Compound	Symmetry	Case	Functional	Remark	Result
Ge2ON2	Pmma	N migration by the vacancy mechanism, charge: 2, path: the easiest	ML-r2SCAN on a learned potential's paths	-	Em 1.44 eV
stack with a mixed oxide of beryllium (75%) and strontium (25%) between amorphous SiO₂ and amorphous HfO₂	-	-	ML-r²SCAN	a learned potential made the glass; this method failed a lab check; the HfO2 is largely crystalline	gate threshold voltage shift -0.315 V
Bi₃SbSe₆	P2₁/m	As replacing Se, at the defect's most favorable μ limit	ML-r2SCAN with HSE06 band edges	further charges may be stable	ΔHf (EF = E_VBM + Eg/2) 0.63 eV
Hf6SiAl2	P-62m	(11-20) surface	ML-RPBE	-	energy of hydrogen adsorption with the revised Perdew–Burke–Ernzerhof (RPBE) functional -1.12 eV
Hf₅Si₃/AlGaN₂ (10-10) Schottky junction	-	-	ML-r²SCAN	-	areal energy density of the interface 0.70 J/m2
CdS₁₋ₓSeₓ (x = 0.8125)/ZnₓMg₁₋ₓTe (x = 0.4375), (001) orientation, at the in-plane lattice constant of In₀.₁₂₅Al₀.₈₇₅As	-	-	ML-HSE06 with spin–orbit coupling	this method failed a lab check	valence band lineup (CdS₀.₁₈₇₅Se₀.₈₁₂₅ measured from Zn₀.₄₃₇₅Mg₀.₅₆₂₅Te) -0.75 eV
Li₆MnSnCl₁₀	P-1	-	ML-r2SCAN+U	-	effective hole mass 2.09 m0
TiTc2Sb	Fm-3m	(110) surface	ML-r²SCAN	-	E_surf 2.09 J/m2
InₓGa₁₋ₓAs (x = 0.8125)/Al₀.₅₆₂₅Ga₀.₄₃₇₅As₀.₄₃₇₅Sb₀.₅₆₂₅, (110) orientation, at the in-plane lattice constant of AlAs₀.₄₃₇₅Sb₀.₅₆₂₅	-	-	ML-HSE06 with spin–orbit coupling	this method failed a lab check	valence band lineup (In₀.₈₁₂₅Ga₀.₁₈₇₅As measured from Al₀.₅₆₂₅Ga₀.₄₃₇₅As₀.₄₃₇₅Sb₀.₅₆₂₅) -0.12 eV
CsK₂BP₂	C2/c	-	ML-r2SCAN+rVV10	-	estimated E_gap 2.03 eV
MoV₂F₄	P1	-	ML-r2SCAN+U+rVV10	-	modulus of rigidity (G) 20.1 GPa
BaTiV₂O₈ (0001)	P-3m1	from the bulk band edges	ML-HSE06	-	IP 6.36 eV
La₈Al₂₀Ga₃Cu₉	Amm2	-	ML-r²SCAN	-	estimated E_gap 0.00 eV
Ta₂GaCuPb₂O₉	P-1	-	ML-r2SCAN+rVV10	-	estimated E_gap 1.38 eV
Bi₆GeTe₁₀	R-3m	-	ML-r2SCAN+rVV10	-	estimated E_gap 0.75 eV
hexagonal MoTe₂ (0001)/monoclinic MgWO₄ (11-1) stack	-	-	ML-r2SCAN+rVV10 with HSE06 band edges	-	valence band lineup (MoTe₂ measured from MgWO₄) 3.36 eV
BaCo₂GeO₆	P-1	-	ML-r2SCAN+U	without LO-TO splitting	highest-frequency Γ mode without LO–TO splitting 748 cm⁻¹
amorphous Ti₀.₁₃C₀.₄₉H₀.₃₈ (mass density 1.668 g cm⁻³)	-	-	ML-r2SCAN+rVV10	a learned potential made the glass	Young's modulus 81 GPa
PtSn4 on α-Ga2O3(0001)	-	-	ML-r2SCAN with HSE06 band edges	this method failed a lab check	n-type Schottky barrier 1.39 eV
LiNp2Cl8	Pnma	-	ML-r2SCAN+rVV10	-	estimated E_gap 0.00 eV
Pd₆GaTe₈Br₃	P1	-	ML-r2SCAN+rVV10	-	estimated E_gap 0.06 eV
neodymium pyrosilicate (Nd₂Si₂O₇)	P4₁2₁2	Nd vacancy, at the defect's most favorable μ limit	ML-r2SCAN with HSE06 band edges	further charges may be stable	ΔHf (EF = E_VBM + Eg/2) 1.84 eV
amorphous Zr₀.₇₉Ta₀.₂₁O₂.₁₀₅	-	-	ML-r2SCAN+rVV10	a learned potential made the glass	Young's modulus 131 GPa
Mg₈Pt₂Cu	Immm	-	ML-r²SCAN	-	free-carrier plasma frequency 5.66 eV